Surrogate-model predictions

| crystal | method | remark | interfacial work of separation [J m-2] |
|---|---|---|---|
| TiSi2(001) (Cmcm) covered by tetragonal Ta4N5(100) | ML-r2SCAN+rVV10 | - | 2.28 |
| tetragonal Ca4As2O(001) covered by orthorhombic ScAlN2(010) [wurtzite (10-10)] | ML-r2SCAN+rVV10 | - | 1.18 |
| Pd(001)/lithium metasilicate-structured Li2SiO3(100) interface | ML-r2SCAN+rVV10 | this method failed a lab check: a work of adhesion's change between two substrates | 0.67 |
| Pd(111) on Ti2N(101) (anti-rutile structure) | ML-r2SCAN+rVV10 | this method has passed no lab check, and failed one on pairs that react | 4.1 |
| Al(001) on BaF2(111) (fluorite structure) | ML-r2SCAN+rVV10 | this method failed a lab check: a work of adhesion's change between two substrates | 0.49 |
| monoclinic ZrO2(11-1) covered by tetragonal Hf2Si(001) | ML-r2SCAN+rVV10 | this method failed a lab check: work of separation | 2.63 |
| I4/mmm Ba2HfS4(001) on Fd-3m Gd2Ti2O7(100) | ML-r2SCAN+rVV10 | - | 0.8 |
| orthorhombic V3B4(001) covered by tetragonal Sn(110) | ML-r2SCAN+rVV10 | - | 3.08 |
| tetragonal CuAu(110) covered by orthorhombic Ir2Si(001) | ML-r2SCAN+rVV10 | - | 3.03 |
| Pm-3m NdZn(111) on P63/mmc Pt2Si3(0001) | ML-r2SCAN+rVV10 | - | 2.93 |
| orthorhombic FeSe2(101) covered by hexagonal InN(11-20) | ML-r2SCAN+rVV10 | - | 1.28 |
| cubic HoTe(100) covered by orthorhombic V3B4(001) | ML-r2SCAN+rVV10 | - | 2.44 |
| Ce(001)/δ-MoN-structured MoN(0001) interface | ML-r2SCAN+rVV10 | this method has passed no lab check, and failed one on pairs that react | 4.18 |
| Pd(001) on Sc2Si2O7(110) (thortveitite structure) | ML-r2SCAN+rVV10 | this method failed a lab check: a work of adhesion's change between two substrates | 0.98 |
| P63/mmc VP(10-10) on I41/amd YPO4(110) | ML-r2SCAN+rVV10 | this method failed a lab check: work of separation | 0.35 |
| δ-NbN(100) covered by cubic Nb3Pt(100) | ML-r2SCAN+rVV10 | - | 3.31 |
| orthorhombic BaZnF4(010) covered by orthorhombic CoGe2(110) | ML-r2SCAN+rVV10 | this method failed a lab check: work of separation | 0.55 |
| cubic Ir(111) covered by cubic CoSi2(111) | ML-r2SCAN+rVV10 | - | 4.51 |
| cubic YZn(100) covered by CsCl-type HoHg(111) | ML-r2SCAN+rVV10 | - | 2.53 |
| cubic RuAl(111) covered by orthorhombic PtGe2(110) | ML-r2SCAN+rVV10 | - | 4.2 |
| cubic Cs2TeBr6(100) covered by bcc Cr(100) | ML-r2SCAN+rVV10 | this method failed a lab check: work of separation | 0.36 |
| orthorhombic NbB(111) covered by bcc Nb(110) | ML-r2SCAN+rVV10 | - | 4.77 |
| hexagonal Ti(10-11) covered by α-Ga(001) | ML-r2SCAN+rVV10 | - | 3.47 |
| hexagonal AuSn(10-11) covered by fcc Co(110) | ML-r2SCAN+rVV10 | - | 3.02 |